{"formula": "LuVS4", "sg": "I41/a", "xc": "ML-DFT-HSE06", "estimated band gap [eV]": 1.32}
{"formula": "orthorhombic AuSn4 (010) deposited on tetragonal ZnSiAs2 (101)", "xc": "ML-r2SCAN+rVV10 with HSE06 band edges", "remark": "this method failed a lab check", "electron barrier [eV]": 1.16}